Estimated by a model fitted to DFT

ML-HSE gives the complex formed by a Mn interstitial defect and a Mn interstitial defect (Mn_{i}–Mn_{i}) in diamond cubic silicon (remark: shallow levels aren't counted) a transition level above valence band (+1/0) of 0.87 eV.
estimated HSE predicts that Ti_{i} migration in zinc-blende ZnTe (q=+4) has a migration barrier of 1.57 eV.